Approximate values from a learned model for materials that may not exist

melt-quenched amorphous Sn–Ge–Se (9 at.% Sn, 34 at.% Ge and 57 at.% Se) | ML-r²SCAN with HSE06's shift (remark: a learned potential made the glass; this method failed a lab check) | estimated E_g (Tauc) 1.18 eV